# Machine-learning estimates for materials that may not exist (not simulated directly)

Calculations on amorphous silicon barium calcium oxynitride (Ba/(Si+Ba+Ca) = 0.17, Ca/(Si+Ba+Ca) = 0.16, N/(N+O) = 0.23) with ML-r2SCAN+rVV10 (remark: a learned potential made the glass) yield an average cation CN of 4.94.
With ML-r2SCAN+rVV10, we obtain for amorphous Zn93Al7 oxide (remark: a learned potential made the glass) an average cation CN of 4.06.
Calculations on amorphous Si82In18 oxide with ML-r2SCAN+rVV10 (remark: a learned potential made the glass) yield an average cation CN of 4.17.
Calculations on amorphous Zr0.43Y0.4Ta0.17O1.885 with ML-r2SCAN+rVV10 (remark: a learned potential made the glass) yield an average cation CN of 6.49.